Machine-learned estimates follow: all values approximate what the named method would give, and none is a calculation or measurement. Some random noise has been added.

The predicted relaxed work of separation for the antimony(0001)/B-terminated hafnium diboride (0001) (aluminium diboride type) interface after the addition of a sheet density of 9.8e14 N atoms per cm² (remark: not checked against measurements), using surrogate r²SCAN, is 0.1 J/m^2.
System: one Co atom in an interstitial position at the junction of Ti2Cu3 (relaxed from COD 1525232) and silicon(110) (remark: an idealized interface); functional: surrogate r²SCAN; segregation energy per atom (most stable interface position minus a position inside the semiconductor): -2.61 eV.
Note on the Fe–Au complex (Fe<sub>i</sub>–Au<sub>i</sub>) in zinc-blende boron nitride: binding energy (positive if they attract) (between neutral defects) with surrogate HSE is about 2.9 eV.
The predicted interfacial work of separation (both surfaces relaxed, impurity retained by the one that binds it more strongly) for the niobium(110)/hafnium oxide (210) (polar orthorhombic hafnia structure) stack with an amount of B equivalent to 0.47 ML between the layers (remark: this method failed a lab check: a work of adhesion's change between two substrates), using surrogate r²SCAN+rVV10, is 1.8 J/m^2.
